Estimated by a model fitted to DFT

estimated r2SCAN+rVV10 run on Im-3m Fe(110) on I-42d ZnGeAs2(110) (remark: this method failed a lab check: work of separation) finished: ideal work of separation = 2.55 J m⁻²
estimated r2SCAN+rVV10 run on V5Si3(110) (I4/mcm) on a SnO2(110) (P4_2/mnm) substrate (remark: this method failed a lab check: work of separation) finished: ideal work of separation = 2.89 J m⁻²
estimated r2SCAN+rVV10 run on Pnma NiGe(101) on Pnma TlF3(101) (remark: this method failed a lab check: work of separation) finished: ideal work of separation = 2.72 J m⁻²
estimated r2SCAN+rVV10 run on FeB(001) (Pnma) on a SrRuO3(010) (Pnma) substrate finished: ideal work of separation = 3.54 J m⁻²
estimated r2SCAN+rVV10 run on P63/mmc Ru(0001) on P63/mcm Sc5Si3(0001) finished: ideal work of separation = 3.9 J m⁻²
estimated r2SCAN+rVV10 run on AlN(10-10) (P6_3mc) on a ZnRh2O4(100) (Fd-3m) substrate finished: ideal work of separation = 2.54 J m⁻²
estimated r2SCAN+rVV10 run on TmIn3(100) (Pm-3m) on a LuNbO4(010) (C2/c) substrate (remark: this method failed a lab check: work of separation) finished: ideal work of separation = 1.03 J m⁻²
estimated r2SCAN+rVV10 run on TaSi2(0001) with a TiAl(101) overlayer (remark: this method has passed no lab check, and failed one on pairs that react) finished: ideal work of separation = 4.32 J m⁻²
estimated r2SCAN+rVV10 run on Fm-3m Co2FeAl(110) on Pm-3m SrTiO3(100) (remark: this method failed a lab check: work of separation) finished: ideal work of separation = 1.47 J m⁻²
estimated r2SCAN+rVV10 run on V-ended SrVO3(001) with a CuPd(110) overlayer (remark: this method has passed no lab check, and failed one on pairs that react) finished: ideal work of separation = 1.47 J m⁻²
estimated r2SCAN+rVV10 run on Fd-3m LaPt2(110) on Fm-3m LuS(100) finished: ideal work of separation = 2.2 J m⁻²
estimated r2SCAN+rVV10 run on F-43m CuCl(100) on P63mc GaN(10-10) finished: ideal work of separation = 0.92 J m⁻²